crystal, method, remark, work of separation [J/m²]
stack of two TaRuTe4 monolayers, ML-r2SCAN+rVV10, this method failed a lab check, 0.365
stack of two Nb2NS2 monolayers, ML-r2SCAN+rVV10, this method failed a lab check, 0.369
stack of two TaMoTe4 monolayers, ML-r2SCAN+rVV10, this method failed a lab check, 0.368
stack of two SrBi2O4 monolayers, ML-r2SCAN+rVV10, this method failed a lab check, 0.353
bilayer LaSeBr, ML-r2SCAN+rVV10, this method failed a lab check, 0.258
bilayer CaBr2, ML-r2SCAN+rVV10, this method failed a lab check, 0.173
stack of two Ir3I4Cl monolayers, ML-r2SCAN+rVV10, this method failed a lab check, 0.282
bilayer Li2WSe4, ML-r2SCAN+rVV10, this method failed a lab check, 0.205
stack of two GaGeSe monolayers, ML-r2SCAN+rVV10, this method failed a lab check, 0.251
stack of two TcO3F monolayers, ML-r2SCAN+rVV10, this method failed a lab check, 0.277
stack of two Sr3Fe2O5I2 monolayers, ML-r2SCAN+rVV10, this method failed a lab check, 0.292
stack of two LaSe2O5(OH) monolayers, ML-r2SCAN+rVV10, this method failed a lab check, 0.315